All values below are estimates from a machine-learned model of what the named method would give, not calculations or measurements. Some random noise has been added.

For reference, the ML-estimated HSE06 incremental binding energy (separate cluster and interstitial minus the combined complex, all neutral) for a monovacancy with two S substituted in its first shell in Si with a single Ta interstitial attached is 2.5 eV.
At the ML-estimated r2SCAN+rVV10 level, the film-substrate work of separation (including relaxation, with the impurity remaining on the surface where it is more stable) for Ag(111) on α-MoB-type MoB(110) with 8.9e14 atoms/cm² of H where the two meet (remark: this method has passed no lab check, and failed one on pairs that react) is about 1.32 J/m2.
For an interstitial N atom sitting between the Hf4CuSi4 film and the Si(001) surface (remark: an idealized interface), we find the ML-estimated r2SCAN segregation energy per atom (most stable interface position minus a position inside the semiconductor) to be -2.7 eV.
The table lists the ML-estimated HSE06 binding energy (separated minus paired, all defects neutral) for the first-neighbour pair formed by the As-on-O substitution and Li substituting for Hf in polar orthorhombic HfO2 as about 5.0 eV.
